Machine-learning estimates, not calculations

formula  symmetry  case  method  result
SiC  P63mc  Re_C–V_C complex with charge -1, 4H  estimated r2SCAN  migration barrier 4.3 eV
ZnTe  -  Al atom at an interstitial site with charge +3, zinc-blende  surrogate r2SCAN  migration barrier 1.13 eV
C  -  Au_int in the 0 charge state, diamond-cubic  ML-r2SCAN  migration enthalpy 4.65 eV
hafnon, HfSiO4  -  Cl atom at an interstitial site carrying total charge +3  ML-r2SCAN  energy barrier for diffusion (excluding formation) 0.9 eV